Machine-learning estimates, not calculations

Compound & Theory & Remark & Work of separation W_sep [J m-2] \\
\hline
HgPo(110) (Fm-3m) deposited on SrSb2O6(10-11) (P-31m) & ML-estimated r2SCAN+rVV10 & this method failed a lab check: work of separation & 0.58 \\
Mg(0001) on MoB2(01−12) & ML-estimated r2SCAN+rVV10 & this method has passed no lab check, and failed one on pairs that react & 2.6 \\
Pb2ZrTiO6(100) (I4mm) [perovskite (110)] deposited on BaO(100) (Fm-3m) & ML-estimated r2SCAN+rVV10 & - & 0.96 \\
Co2MnSn(100) (Fm-3m) deposited on InAs(100) (F-43m) & ML-estimated r2SCAN+rVV10 & this method failed a lab check: work of separation & 2.9 \\
Pb(100) (Fm-3m) deposited on PtAl(100) (P213) & ML-estimated r2SCAN+rVV10 & - & 1.71 \\
Li2S(110) (Fm-3m) deposited on Sr3SiO(100) (Pnma) & ML-estimated r2SCAN+rVV10 & - & 0.63 \\
MnPt(110) (P4/mmm) deposited on TiAl3(101) (I4/mmm) & ML-estimated r2SCAN+rVV10 & - & 3.65 \\
I4/mmm Bi2O2Se(103) on Pnma Sb2Se3(101) & ML-estimated r2SCAN+rVV10 & - & 0.51 \\
SiO2(001) (I-42d) deposited on SrSe(100) (Fm-3m) & ML-estimated r2SCAN+rVV10 & - & 1.09 \\
OsSi(100) (P213) deposited on InSb(100) (F-43m) & ML-estimated r2SCAN+rVV10 & - & 2.51 \\
R-3c MgCO3(10-14) on P63/mmc SrAgP(0001) & ML-estimated r2SCAN+rVV10 & - & 0.74 \\
Pm-3n V3Ge(110) on I4/mmm In(101) & ML-estimated r2SCAN+rVV10 & - & 2.88 \\
CoSi(100) (P213) deposited on GaN(100) (F-43m) & ML-estimated r2SCAN+rVV10 & this method failed a lab check: work of separation & 4.14 \\
F-43m CdS(110) on P3121 GeO2(10-11) & ML-estimated r2SCAN+rVV10 & - & 0.81 \\
ThN(100) (Fm-3m) deposited on LaMg3(110) (Fm-3m) & ML-estimated r2SCAN+rVV10 & - & 1.46 \\
Fm-3m InTe(110) on Pm-3m NdZn(100) & ML-estimated r2SCAN+rVV10 & - & 2 \\
Pm-3m LiTl(100) on P-3m1 La2O3(0001) & ML-estimated r2SCAN+rVV10 & this method failed a lab check: work of separation & 1.06 \\
Ti3Al(0001) (P63/mmc) deposited on Na(111) (Im-3m) & ML-estimated r2SCAN+rVV10 & - & 1.26 \\
Ni2Si(001) (Pnma) deposited on Pt2Ge3(100) (Pnma) & ML-estimated r2SCAN+rVV10 & - & 3.12 \\
Re(10-11) (P63/mmc) deposited on Ti3Al(0001) (P63/mmc) & ML-estimated r2SCAN+rVV10 & - & 5.76 \\
TaN(10-11) (P-62m) deposited on Ta(100) (Im-3m) & ML-estimated r2SCAN+rVV10 & - & 3.9 \\
Ti3AlN(110) (Pm-3m) deposited on PtSi(101) (Pnma) & ML-estimated r2SCAN+rVV10 & - & 4.04 \\
LiPd(10-10) (P-6m2) deposited on NaRhO2(0001) (R-3m) & ML-estimated r2SCAN+rVV10 & this method failed a lab check: work of separation & 0.85 \\
SrHg(110) (Pm-3m) deposited on NaInSe2(10-14) (R-3m) & ML-estimated r2SCAN+rVV10 & this method failed a lab check: work of separation & 1.03 \\